crystal  method  remark  ΔE_form [eV per atom]
amorphous Co80Zr13Ni7  ML-DFT-r2SCAN  a learned potential made the glass  0.01
amorphous Co–Nb–Ge (83 at.% Co, 6 at.% Nb and 11 at.% Ge)  ML-DFT-r2SCAN  a learned potential made the glass  0.06
amorphous HfInGeOx (Hf:In:Ge = 58:39:3)  ML-r2SCAN+rVV10  a learned potential made the glass  -2.97
amorphous Sr54La46 oxide  ML-r2SCAN+rVV10  a learned potential made the glass  -3.24
amorphous NbTiOx (Nb:Ti = 70:30)  ML-r2SCAN+rVV10  a learned potential made the glass  -2.97
amorphous As–Te–Se (47 at.% As, 30 at.% Te and 23 at.% Se)  ML-r2SCAN+rVV10  a learned potential made the glass  0.07
amorphous LaHfAlOx (La:Hf:Al = 49:26:25)  ML-r2SCAN+rVV10  a learned potential made the glass  -3.65
amorphous Zr83Co7Y10  ML-DFT-r2SCAN  a learned potential made the glass  0.10
amorphous Al69Hf31 oxide  ML-r2SCAN+rVV10  a learned potential made the glass  -3.40
amorphous AlHfSiOx (Al:Hf:Si = 36:34:30)  ML-r2SCAN+rVV10  a learned potential made the glass  -3.29
amorphous Zr–Ni–Co (54 at.% Zr, 29 at.% Ni and 17 at.% Co)  ML-DFT-r2SCAN  a learned potential made the glass  -0.19
amorphous HfSiBaOx (Hf:Si:Ba = 52:35:13)  ML-r2SCAN+rVV10  a learned potential made the glass  -3.42
amorphous Zn50Sn31As19 oxide  ML-r2SCAN+rVV10  a learned potential made the glass  -1.68
amorphous Zr65Si35 oxide  ML-r2SCAN+rVV10  a learned potential made the glass  -3.39
amorphous (In0.76Ga0.24)2O3  ML-r2SCAN+rVV10  a learned potential made the glass  -1.83
amorphous hafnium lutetium tantalum oxide (Lu/(Hf+Lu+Ta) = 0.2, Ta/(Hf+Lu+Ta) = 0.02)  ML-r2SCAN+rVV10  a learned potential made the glass  -3.74
amorphous ZnBiZrOx (Zn:Bi:Zr = 52:27:21)  ML-r2SCAN+rVV10  a learned potential made the glass  -2.03
amorphous zinc germanium gallium oxide (Ge/(Zn+Ge+Ga) = 0.17, Ga/(Zn+Ge+Ga) = 0.05)  ML-r2SCAN+rVV10  a learned potential made the glass  -1.63
amorphous Ga-Sn-In-O (cation ratio Ga:Sn:In = 52:28:20)  ML-r2SCAN+rVV10  a learned potential made the glass  -1.88
amorphous ZrAlGeOx (Zr:Al:Ge = 47:37:16)  ML-r2SCAN+rVV10  a learned potential made the glass  -3.19
amorphous Ti–Ta–N (41 at.% Ti, 36 at.% Ta and 23 at.% N, mass density 2.310 g cm⁻³)  ML-r2SCAN+rVV10  a learned potential made the glass  -0.63
amorphous Ta–Nb–Si (65 at.% Ta, 14 at.% Nb and 21 at.% Si)  ML-DFT-r2SCAN  a learned potential made the glass  -0.17
amorphous W–H (69 at.% W and 31 at.% H, mass density 1.680 g cm⁻³)  ML-r2SCAN+rVV10  a learned potential made the glass  0.38
amorphous Te-Al-O-N (cation ratio Te:Al = 77:23, N/(N+O) = 0.83)  ML-r2SCAN+rVV10  a learned potential made the glass  -0.40